# Learned estimates of DFT results (not simulated directly)

Calculations on Ni3PdSi4 (space group #25) with ML-r2SCAN meta-GGA yield a stiffness matrix element C11 of 258 GPa.

With ML-r2SCAN meta-GGA, we obtain for La6In7 (space group #166) a phonon free energy Fph(100 K) of 5.6 meV atom⁻¹.

With ML-r2SCAN meta-GGA, we obtain for AlSi4S4Se4 (space group #4) a predicted rate of change of the minimum vertical gap with the natural logarithm of volume of 0.91 eV.

Calculations on AgDyIn4S8 (space group #160) with ML-r2SCAN meta-GGA (remark: 4f levels left out) yield a band gap pressure coefficient of 50 meV/GPa.

With ML-r2SCAN meta-GGA, we obtain for Zr3PtAu2In3 (space group #189) a stiffness matrix element C13 of 109 GPa.

Calculations on Be3Cu2In (space group #123) with ML-r2SCAN meta-GGA yield a reflectance at 450 nm of 64.1 %.

Calculations on Cr4Co2AgAuO16 (space group #2) with ML-r2SCAN+U+rVV10 yield an energetic preference for ferromagnetism over the lowest-lying alternative ordering of -3 meV per magnetic atom.

Calculations on the YZn/β-Ga2O3 (-201) contact with ML-r2SCAN with HSE06 band edges (remark: this method failed a lab check) yield a Schottky barrier to the valence band of 4.48 eV.

With ML-r2SCAN meta-GGA, we obtain for SrLa2Sn6 (space group #191) a maximum plasma energy ħω_p of 4.59 eV.

With ML-r2SCAN + spin-orbit coupling, we obtain for MgMnSe6 (space group #1) a linear spin-splitting coefficient for holes of 0.1570 eV Å.

With ML-r2SCAN meta-GGA, we obtain for Zn3Fe2CuNi4Ru6 (space group P4/nmm) a lowest Drude plasma frequency of 1.96 eV.

With ML-r2SCAN+rVV10, we obtain for Fe(110) on LaPO4(001) (monazite structure) (remark: this method failed a lab check) a work of adhesion Wad (at most 2γ_metal) of 1.04 J/m^2.

With ML-r2SCAN meta-GGA, we obtain for niobium oxide phosphate (space group #85) a stiffness matrix element C11 of 181 GPa.

With ML-r2SCAN meta-GGA, we obtain for Ti2Mn3Si (space group #166) a modulus of elasticity of 246 GPa.

Calculations on Sr2Au3ZnGe4 (space group #115) with ML-r2SCAN meta-GGA yield an imaginary part of the interband dielectric function at 2 eV of 11.5.

With ML-r2SCAN meta-GGA, we obtain for Nb15Al3Sn2 (space group #115) a reflectance at 450 nm of 55.4 %.

With ML-r2SCAN meta-GGA, we obtain for BaIr2Sb2 (space group #139) an imaginary part of the interband dielectric function at 1 eV of 16.0.

Calculations on Al2InS3O9F3 (space group #2) with ML-r2SCAN meta-GGA yield a specific heat at constant volume at 298 K of 0.655 J g⁻¹ K⁻¹.

With ML-r2SCAN meta-GGA, we obtain for NpPS4 (space group I41/acd) an E_CB2 − E_CB1 of 0.00 eV.

Calculations on ordered Sn3Sb0.5As3.5 (space group #60) with ML-r2SCAN meta-GGA yield a DOS(EF) (with SOC) of 0.304 per eV per atom.

Calculations on Ac3V5Co2O20 (space group P4/nbm) with ML-r2SCAN + spin-orbit coupling yield a conduction band spin-splitting energy of 0.0 meV.

With ML-r2SCAN meta-GGA, we obtain for Hf2IrIn3 (space group #99) an E_coh of 4.89 eV/atom.

With ML-r2SCAN meta-GGA, we obtain for ErTiZn4CuRh3 (space group Pmn21) a spectral width of the hyperbolic regime of 0.000 eV.

Calculations on lanthanum sesquioxide (space group #118) with ML-r2SCAN shifted to the HSE06 gap yield an ordinary refractive index at 589 nm of 2.05.